Machine-learning estimates (not simulated directly).

TaNi3(010) [Pmmn]/Ta4AlC3(0001) [P63/mmc] interface
functional: ML-r2SCAN+rVV10
remark: this method failed a lab check
W_sep: 5.24 J/m2

Ag2HfTeO6 [P6322], (0001) surface
functional: an ML model of the study of adsorption in HSE06 (starting from r2SCAN+rVV10's structures)
DFT-HSE06 adsorption energy of atomic hydrogen: 0.25 eV

B2 potassium bromide(211) surface, from the bulk band edges
functional: ML-r2SCAN+rVV10
VBM depth below vacuum: 5.88 eV

Ac2Tm3Cu7Ir3 [Amm2]
functional: ML-DFT-r2SCAN
resistivity ρ at 300 K: 41.7 micro-ohm cm

Cu2Co3Ga2S2Cl6 [P-1, #2]
functional: ML-HSEsol
static dielectric constant: 6.7

Si0.56Sc0.28Y0.16O1.62N0.1 glass
functional: ML-DFT-r2SCAN
remark: a learned potential made the glass
estimated Eg including tail states: 3.92 eV

BaNiSnGe2 [I4mm, #107]
functional: ML-DFT-HSE06
estimated VBM–CBM gap: 0.00 eV

amorphous Lu0.8Si0.2O1.6 on a gallium nitride substrate
functional: ML-r2SCAN with hybrid band edges
remark: a learned potential made the glass; this method failed a lab check
electron tunneling barrier: 1.96 eV

Co2RhZn3 [P4/mmm, #123]
functional: ML-DFT-r2SCAN
formation energy per atom: -0.14 eV/atom

WPt2Zn [P4/mmm, #123]
functional: ML-DFT-r2SCAN
average linear thermal expansivity at T = 300 K: 9.3 ×10⁻⁶ K⁻¹

TlCuZrSe2S [P-1, #2]
functional: ML-DD-r2SCANH with spin-orbit coupling
estimated VBM–CBM gap: 1.23 eV

BiMgGeBO6 [P21/c, #14]
functional: ML-DFT-HSE06
estimated VBM–CBM gap: 4.70 eV

tin monosulfide monolayer/zirconium(0001)
functional: ML-r2SCAN+rVV10 with HSE06 band edges
remark: this method failed a lab check
Schottky barrier height for electrons: 1.06 eV

K2O-doped SiO2 glass (20.5 mol% K2O)
functional: ML-DFT-r2SCAN
remark: a learned potential made the glass
zero-frequency dielectric constant: 5.65

La7Ge2Te2 [Imm2, #44]
functional: ML-DFT-r2SCAN
modulus of rigidity: 24.3 GPa

monolayer PbI2 on Co(0001)
functional: ML-r2SCAN+rVV10 with HSE06 band edges
remark: this method failed a lab check
Schottky barrier height for electrons: -0.04 eV

Zn2Ti3O8 [P4332, #212]
functional: ML-DFT-r2SCAN
average linear thermal expansivity at T = 300 K: 5.7 ×10⁻⁶ K⁻¹

AgInTeS [Cc, #9], cerium dopant on an indium site, in the growth that favours it most
functional: ML-r2SCAN+rVV10 with HSE06 band edges
remark: further charges may be stable
formation energy for EF in the middle of the band gap: 1.75 eV

Li8SbNb7O24 [R3], Nb and Sb on each other's sites, charge: 0
functional: ML-DFT-r2SCAN
defect formation energy E_form of a closely spaced antisite pair: -0.04 eV

silver aluminum sulfide [I-42d, #122]
functional: ML-DFT-r2SCAN
isotopically pure average lattice thermal conductivity at 300 K (r2SCAN, BTE): 1.11 W m⁻¹ K⁻¹

Zr2Ni(101) [I4/mcm]/boron nitride (110) [F-43m] interface
functional: ML-r2SCAN+rVV10 with HSE06 band edges
remark: this method failed a lab check
Schottky barrier height for electrons: 2.99 eV

amorphous H55Si32B10C3 at 2.195 g/cm³
functional: ML-r2SCAN+rVV10
remark: a learned potential made the glass
E: 101 GPa

EuTi3Cl3O18 [P21/c, #14]
functional: ML-HSE06, on the structure from r2SCAN+U
high-frequency dielectric constant: 3.32

magnesium silicon arsenide (101) [I-42d]/InGa3N4(010) [Cm] [wurtzite (11-20)] interface
functional: ML-r2SCAN+rVV10
remark: this method failed a lab check
W_sep: 1.37 J/m2